| Compound | Symmetry | System | Theory | Result |
|---|---|---|---|---|
| rhombohedral BiNdO3 | R3c | - | ML-r2SCAN meta-GGA | κ_L (avg., isotopically pure, 300 K, r2SCAN-BTE) 2.92 W m-1 K-1 |
| CuP2 | Pca21 | - | ML-r2SCAN meta-GGA | κ_L (avg., isotopically pure, 300 K, r2SCAN-BTE) 2.48 W m-1 K-1 |
| cubic potassium trichloronickelate(II) | Pm-3m | 300 K | ML-r2SCAN meta-GGA | phonon thermal conductivity of the isotopically pure crystal 1.58 W m-1 K-1 |
| monoclinic ditin pyrophosphate | P21/c | - | ML-r2SCAN meta-GGA | κ_L (avg., isotopically pure, 300 K, r2SCAN-BTE) 0.93 W m-1 K-1 |